Machine-learning estimates, not calculations

{"formula": "MgO", "case": "S substitutional on O complexed with a C substitutional on Mg (S_{O}–C_{Mg})", "xc": "surrogate HSE06 hybrid DFT", "remark": "shallow levels aren't counted", "transition level ε(0/-1) measured from the VBM [eV]": 5.43}
{"formula": "monoclinic Ga2O3", "case": "H at an interstitial site complexed with a P substitutional on O (H_{i}–P_{O})", "xc": "surrogate HSE06 hybrid DFT", "remark": "shallow levels aren't counted", "transition level ε(+2/0) measured from the VBM [eV]": 2.06}
{"formula": "InGaZnO4", "sg": "P2/m", "case": "Sc substitutional on Zn complexed with a Ca substitutional on In (Sc_{Zn}–Ca_{In}), an ordered alloy", "xc": "ML-predicted HSE06 hybrid DFT", "remark": "shallow levels aren't counted", "transition level ε(+1/0) measured from the VBM [eV]": 0.15}
{"formula": "GaN", "case": "F at an interstitial site complexed with a C substitutional on N (F_{i}–C_{N})", "xc": "ML-HSE06 hybrid DFT", "remark": "shallow levels aren't counted", "transition level ε(+4/+2) measured from the VBM [eV]": 0.36}
{"formula": "ZrSiO4", "sg": "I41/amd", "case": "B on Si's site next to Sc on Si's site", "xc": "ML-HSE06 hybrid DFT", "remark": "shallow levels aren't counted", "transition level ε(-1/-2) measured from the VBM [eV]": 1.71}
{"formula": "4H-SiC", "case": "Ta substitutional on Si complexed with an As substitutional on Si (Ta_{Si}–As_{Si})", "xc": "ML-predicted HSE06 hybrid DFT", "remark": "shallow levels aren't counted", "transition level ε(+1/0) measured from the VBM [eV]": 2.44}
{"formula": "HfZrO4", "sg": "Pc", "case": "O vacancy complexed with antisite Hf on the O sublattice (V_{O}–Hf_{O}), an ordered alloy", "xc": "ML-estimated HSE06 hybrid DFT", "remark": "shallow levels aren't counted", "transition level ε(+8/+6) measured from the VBM [eV]": 2.13}
{"formula": "hexagonal La2O3", "sg": "P-3m1", "case": "Cd on La's site next to Hf on La's site", "xc": "ML-HSE06 hybrid DFT", "remark": "shallow levels aren't counted", "transition level ε(+2/+1) measured from the VBM [eV]": 0.59}